Machine-learning estimates, not calculations

estimated HSE06 run on ferroelectric orthorhombic HfO2, Sr on Hf's site next to W on Hf's site (remark: shallow levels aren't counted) finished: thermodynamic -5/-6 level above the valence band = 5.67 eV